# Approximate values from a learned model

According to ML-r2SCAN meta-GGA, the (0001) surface of Nb4As3N (P63/mmc) has a surface energy per unit area of 1.92 J m-2. According to ML-r2SCAN meta-GGA, a (100)-oriented surface of CdMgBa<sub>4</sub>As<sub>4</sub> (P2<sub>1</sub>/c) has a surface energy per unit area of 0.50 J m-2. At the ML-r2SCAN meta-GGA level, a (101)-oriented surface of CuNi<sub>2</sub>Co<sub>2</sub> (P1) shows a surface energy per unit area of 2.26 J m-2. According to ML-r2SCAN+rVV10, a (0001)-oriented surface of ZnNb<sub>3</sub>Rb<sub>9</sub>Cl<sub>26</sub> (P-3m1) has a surface energy per unit area of 0.18 J m-2. At the ML-r2SCAN meta-GGA level, the (102) surface of Ru4Zn2SnGe (P4/mmm) shows a surface energy per unit area of 1.85 J m-2. At the ML-r2SCAN meta-GGA level, the (112) surface of TiFe2Co2Cu (P4/nmm) shows a surface energy per unit area of 2.39 J m-2. According to ML-r2SCAN meta-GGA, a (110)-oriented surface of Mo<sub>2</sub>Cr (Fm-3m) has a surface energy per unit area of 2.89 J m-2. According to ML-r2SCAN meta-GGA, a (001)-oriented surface of CrCaSb<sub>2</sub> (Cmcm) has a surface energy per unit area of 0.58 J m-2.